Approximate values from a learned model for possibly hypothetical materials.

[ML-r2SCAN+rVV10 with HSE06 band edges] cubic CaS(100)/tetragonal CdSnAs₂(110) heterointerface, coincidence cell 2: Ev(CaS) - Ev(CdSnAs₂) = -1.31 eV
[ML-r2SCAN+rVV10 with HSE06 band edges] hexagonal AlN(112̄0)/tetragonal Sr₃Ti₂O₇(001) heterointerface: Ev(AlN) - Ev(Sr₃Ti₂O₇) = 1.57 eV